crystal	symmetry	system	theory	remark	result
monoclinic magnesium dimolybdate	P2<sub>1</sub>/c	zinc at an interstitial site (Zn<sub>i</sub>)	an ML model of the study of a defect (r2SCAN, against HSE06's band edges)	further charges may be stable	defect's formation energy in mid-gap, under the growth that favours it 1.31 eV
SrZnAsF	P4/nmm	La on Sr's site, in the growth that favours it most	ML-r2SCAN with HSE06 band edges	further charges may be stable	formation energy with Fermi level in mid gap 0.00 eV